Surrogate-model predictions for known or invented materials (not simulated directly)

## YF3(111)/Ta(110) interface
ML-r2SCAN+rVV10 with HSE06 band edges results
electron barrier: 3.50 eV

## layered boron nitride-type BN(0001)/CuPd(110) interface
ML-r2SCAN+rVV10 with HSE06 band edges results
electron barrier: 3.32 eV

## CaF2(110)/Fe(110) interface
ML-r2SCAN+rVV10 with HSE06 band edges results
electron barrier: 3.70 eV

## Os(0001) on TiO2(101) (anatase structure)
ML-r2SCAN+rVV10 with HSE06 band edges results
electron barrier: 0.32 eV